Surrogate-model predictions

Crystal	Case	Theory	Remark	+4/+3 ionization level above the VBM [eV]
α-Al2O3	complex of Se substituting for O and a Mn_i interstitial	estimated HSE06	shallow levels aren't counted	0.9